zirconium nitride (Zr$_3$N$_2$) (space group No. 166), (01-15) surface | ML-RPBE | RPBE E$_{ad}$(COOH) -2.4 eV
C$_{22}$H$_{32}$S$_4$ (space group No. 2), (1 -1 0) surface | ML-r2SCAN meta-GGA | r2SCAN E$_{ad}$(NH$_3$) -0.6 eV